Surrogate-model predictions for materials that may not exist (not simulated directly)

[ML-r2SCAN + SOC] RbNaLi2Cl4 (I222): VB spin-splitting coefficient α = 0.0874 eV Å